These calculated values have been blurred a little, so none is exact.

Estimated unrelaxed interfacial cleavage energy for the Cu (110)/ML antimonene contact (approximate r²SCAN+rVV10): about 1.35 J/m2.
Approximate r2SCAN interface segregation energy with respect to a bulk-like site in In0.5Ga0.5As for B in place of Ga or In at the interface of In0.5Ga0.5As on InP(001) (1.43×10¹⁴ per cm²): -0.2 eV.
Approximate r2SCAN puts the association energy for (Ga_Hf-W_Hf)²⁻ formed from Ga_Hf⁻ + W_Hf⁻ (positive = bound) for a defect pair of hafnium-site gallium and hafnium-site tungsten in ordered Hf0.5Zr0.5O2 (Pc, No. 7, an ordered alloy) (remark: a level of Ga_Hf–W_Hf may be missing) at about 0.02 eV.
If approximate HSE06 is used for diffusion of the Mg_Hf-V_Hf complex in monoclinic HfO2 (P2_1/c, No. 14, net charge -6) (remark: The guest and the vacancy have formal charges of one sign, so they may repel, and be kept together only by the definition), the resulting energy at the top of the highest solute-atom jump is 2.10 eV.
Going by approximate r²SCAN (VASP, relaxed), the energy of segregation from the bulk for B for Si in plane 3 (site 2, with 4 Si as neighbours) at a contact of amorphous Ti0.33Si0.67 on Si, sample 3 should be -0.27 eV.
The diffusion activation energy Q for diffusion of the Nb_Rh-V_Rh complex in fcc Rh (Fm-3m, No. 225), according to approximate r2SCAN, is about 3.23 eV.
In approximate HSE06, the association energy for (Zn_Si-Si_i)²⁺ formed from Zn_Si⁰ + Si_i²⁺ (positive = bound) associated with a defect pair of substitutional zinc and interstitial silicon in c-Si (remark: Zn_Si–Si_i(+2) has rearranged away from the named sites) is about 3.92 eV.
The approximate r2SCAN result for the association energy for (Ba_Hf-Ba_Hf)⁰ formed from Ba_Hf⁰ + Ba_Hf⁰ (positive = bound) of a defect pair of hafnium-site barium and hafnium-site barium in monoclinic HfO2 (P2_1/c, No. 14) (remark: the host may rearrange around Ba_Hf(0)) is 2.2 eV.
The barrier to migration in the [0 0 1] direction obtained with approximate HSE06 for migration of the boron interstitial in zircon-type ZrSiO4 (I4_1/amd, No. 141, triply positive) is about 0.45 eV.
The 3D migration energy E_m (upper bound) that approximate r2SCAN assigns to migration of the palladium interstitial in ordered ferroelectric Hf0.5Zr0.5O2 (Pc, No. 7, doubly positive) is 4.17 eV.
The trap level E_t − E_v (−/2−) for Mg on Ga's site next to Zn on Ga's site in beta-Ga2O3 (C2/m), according to approximate PBE0, is about 1.74 eV.
For a ZrAs contact to SiGe (110) (remark: this method failed its lab check), the approximate r²SCAN with HSE06 band edges Schottky barrier Φ_p is about 0.42 eV.
The entry for the Ti3C2Cl2/ML PtTe2 contact records the approximate r²SCAN+rVV10 unrelaxed interfacial cleavage energy as about 0.18 J/m2.
Next is Ta migration by the vacancy mechanism in HfO2 (P21/c, monoclinic, on Hf's site, paired with a vacancy of Hf, charge -3), where approximate HSE06 puts the energy at the top of the highest solute-atom jump at about 3.4 eV.
Approximate HSE06 puts the association energy for neutral pair from neutral constituents (positive = bound) for a defect pair of gallium-site cadmium and phosphorus-site sulfur in zinc blende GaP at 2.9 eV.
If you need the association energy for (F_O-Ti_Mg)³⁺ formed from F_O⁺ + Ti_Mg²⁺ (positive = bound) for a defect pair of oxygen-site fluorine and magnesium-site titanium in MgO (Fm-3m, No. 225), approximate PBE0 gives -1.25 eV.
